Approximate values from a learned model for possibly hypothetical materials (not first-principles results).

Calculations on a film of V2Ga5 on CdZnTe2(110) with ML-r2SCAN meta-GGA yield an interfacial energy γ of 1.1 J/m^2.